Learned estimates of DFT results for materials that may not exist:

- Tb2Ni5Ge2 (space group P4/mmm), (102) surface: ML-r²SCAN work function φ 3.87 eV
- Ba-Ga-Sn compound Ba₃GaSn₃ (space group C2/m, #12), (201) slab: ML-PBEsol work function φ 2.42 eV